Estimates from a network trained on simulations for materials that may not exist (not first-principles results)

A Ge vacancy in Be2GeSiAs4 (space group I-4) was studied in ML-r2SCAN with HSE06 band edges (remark: further charges may be stable), where its (0/+) charge transition level above the VBM equals 0.4 eV. A N vacancy in InGa3N4 (space group Cm) was studied in ML-HSE (remark: further charges may be stable), where its (0/+) charge transition level above the VBM equals 2.2 eV. An interstitial H atom in CdSbP (space group C2) was studied in ML-HSE (remark: further charges may be stable), where its (0/+) charge transition level above the VBM equals 0.7 eV. The P self-interstitial in Sr3AlP3 (space group Pnma) was studied in ML-HSE (remark: further charges may be stable), where its (0/+) charge transition level above the VBM equals 0.7 eV. Within ML-DD-RSH-CAM, substitutional S on the P site in BaGe2P2 (space group P4_2mc) (remark: further charges may be stable) is found to have a (0/+) charge transition level above the VBM of 1.2 eV. Within ML-r2SCAN with HSE06 band edges, a F vacancy in Rb2LaAs2F15 (space group I4_1md) (remark: further charges may be stable) is found to have a (0/+) charge transition level above the VBM of 4.2 eV. A Be vacancy in La2Be2SiO7 (space group C2/c) was studied in ML-r2SCAN with HSE06 band edges (remark: further charges may be stable), where its (0/+) charge transition level above the VBM equals 1.2 eV. Mg on Cu's site in Cu2In2Se3S (space group C2) was studied in ML-r2SCAN with HSE06 band edges (remark: further charges may be stable), where its (0/+) charge transition level above the VBM equals 0.9 eV. Within ML-r2SCAN with HSE06 band edges, substitutional Ge on the Ga site in Ag2InGaS4 (space group I-4) (remark: further charges may be stable) is found to have a (0/+) charge transition level above the VBM of 1.7 eV. Within ML-HSE, a Si vacancy in BeSiAs2 (space group I-42d) (remark: further charges may be stable) is found to have a (0/+) charge transition level above the VBM of 0.4 eV. Within ML-r2SCAN with HSE06 band edges, C on N's site in Ga2AlN3 (space group Imm2) (remark: further charges may be stable) is found to have a (0/+) charge transition level above the VBM of 0.5 eV. Within ML-HSE, substitutional Ti on the Mg site in Mg6SeS5 (space group C2/m) (remark: further charges may be stable) is found to have a (0/+) charge transition level above the VBM of 1.9 eV. Within ML-r2SCAN with HSE06 band edges, substitutional N on the C site in SiC (space group R3m) (remark: further charges may be stable) is found to have a (0/+) charge transition level above the VBM of 2.8 eV. Within ML-HSE, substitutional Cr on the Nb site in Sr2InNbO6 (space group P2_1/c) (remark: further charges may be stable) is found to have a (0/+) charge transition level above the VBM of 1.0 eV. Within ML-HSE, substitutional O on the S site in Hf2SeS3 (space group C2/m) (remark: further charges may be stable) is found to have a (0/+) charge transition level above the VBM of 0.0 eV. The Cu self-interstitial in MnCu2SeO5 (space group P-1) was studied in ML-HSE (remark: further charges may be stable), where its (0/+) charge transition level above the VBM equals 1.8 eV. Within ML-r2SCAN with HSE06 band edges, substitutional Br on the Se site in MgSc2Se4 (space group Fd-3m) (remark: further charges may be stable) is found to have a (0/+) charge transition level above the VBM of 2.0 eV. Substitutional Mo on the Sb site in ScSbO4 (space group I4_1/amd) was studied in ML-DD-RSH-CAM (remark: further charges may be stable), where its (0/+) charge transition level above the VBM equals 4.2 eV. Within ML-HSE, a N vacancy in C17H12N2 (space group P-1) (remark: further charges may be stable) is found to have a (0/+) charge transition level above the VBM of 0.1 eV. Substitutional Yb on the Ca site in CaZn2As2 (space group P-3m1) was studied in ML-r2SCAN with HSE06 band edges (remark: further charges may be stable), where its (0/+) charge transition level above the VBM equals 0.2 eV. Substitutional Al on the Sn site in Zr3Sn2Se8 (space group C2/m) was studied in ML-HSE (remark: further charges may be stable), where its (0/+) charge transition level above the VBM equals 0.9 eV. Within ML-HSE, substitutional Al on the Zn site in Ca2ZnO3 (space group Cmc2_1) (remark: further charges may be stable) is found to have a (0/+) charge transition level above the VBM of 4.0 eV. Within ML-r2SCAN with HSE06 band edges, antisite Tc on the Sr sublattice in Ba3SrLi12Tc4N12 (space group R3m) (remark: further charges may be stable) is found to have a (0/+) charge transition level above the VBM of 0.8 eV. Antisite Se on the Br sublattice in AlSeBr (space group Pnnm) was studied in ML-DD-RSH-CAM (remark: further charges may be stable), where its (0/+) charge transition level above the VBM equals 1.4 eV. Substitutional Ce on the Cd site in CdZn4O5 (space group I-4m2) was studied in ML-HSE (remark: further charges may be stable), where its (0/+) charge transition level above the VBM equals 1.9 eV. Within ML-r2SCAN with HSE06 band edges, a N vacancy in Sr21B6N20 (space group Pm) (remark: further charges may be stable) is found to have a (0/+) charge transition level above the VBM of 1.5 eV. The Cr self-interstitial in CaCuCrS3 (space group P2_1/m) was studied in ML-HSE (remark: further charges may be stable), where its (0/+) charge transition level above the VBM equals 1.1 eV. Within ML-r2SCAN with HSE06 band edges, substitutional Ge on the Ga site in yttrium gallium garnet (Y3Ga5O12) (remark: further charges may be stable) is found to have a (0/+) charge transition level above the VBM of 5.1 eV. Substitutional La on the Ba site in BaNiO2 (space group Cmcm) was studied in ML-HSE (remark: further charges may be stable), where its (0/+) charge transition level above the VBM equals 1.7 eV. Substitutional Cl on the S site in LaPS (space group Pnma) was studied in ML-DD-RSH-CAM (remark: further charges may be stable), where its (0/+) charge transition level above the VBM equals 0.8 eV. Interstitial Sc in Sc2O3 (space group Ia-3) was studied in ML-r2SCAN with HSE06 band edges (remark: further charges may be stable), where its (0/+) charge transition level above the VBM equals 5.0 eV. Within ML-r2SCAN with HSE06 band edges, substitutional Mo on the vanadium site in monazite-type LaVO4 (remark: further charges may be stable) is found to have a (0/+) charge transition level above the VBM of 4.1 eV.